formula; space group; case; method; remark; result
Cs3Rb3Y2C6O18; No. 40; -; ML-r2SCAN and HSE06; -; refractive index (RI) 1.576
Ba2Cd3F10; C2/m; -; ML-DFT-r2SCAN; -; vibrational free energy F_vib at T = 200 K 16.4 meV/atom
BaTiCl6; No. 10; -; ML-r2SCAN+rVV10 shifted to the HSE06 gap; -; predicted absorption threshold measured from the band-gap energy 0.113 eV
amorphous Mo43Ta34Nb23; -; -; ML-DFT-r2SCAN; a learned potential made the glass; mean coordination number 12.8
c-BN(001)–YGa2 interface; -; -; ML-r2SCAN with HSE06 band edges; this method failed a lab check; p-type barrier height 2.70 eV
MnTl4TeP2PdO13; No. 2; -; ML-DFT-r2SCAN; -; largest on-site spin moment (sphere-integrated) 3.99 μB
ZnGaF5; No. 20; interstitial H (H_i), in the growth environment that most promotes this defect; ML-r2SCAN with HSE06 band edges; further charges may be stable; E_form at the VBM (q = +1) -3.27 eV
TlNbO3; No. 182; -; ML-r2SCAN+rVV10 shifted to the HSE06 gap; -; Δn(λ → ∞) 0.046
Mn6In2Ag; No. 189; -; ML-DFT-r2SCAN; -; plasma frequency along the direction where it is lowest 2.94 eV
ScMgZrSn; No. 47; -; ML-DFT-r2SCAN; -; √⟨v_F²⟩ 4.34 ×10⁵ m/s
Ba4In3Se3; No. 166; -; ML-r2SCAN+rVV10; -; density 5.36 g/cm^3
LaNiRuB2; No. 119; -; ML-DFT-r2SCAN; -; density of states at the Fermi level 0.377 per eV per atom
K2Sc2MoS6; No. 143; temp. 300 K; ML-DFT-r2SCAN; -; median phonon group velocity (heat-carrying modes) 2.60 km s⁻¹
LaPdCu2Mg4; R-3m; -; ML-DFT-r2SCAN; -; interband part of Im ε(ω) at a photon energy of 3 eV 7.19
Pu4PSe2S; P2/m; -; ML-r2SCAN+rVV10; -; solar absorptance of an opaque sample 60.7 %
BaCa2Te3; No. 164; -; ML-DFT-HSE06; -; predicted Eg (direct) 2.94 eV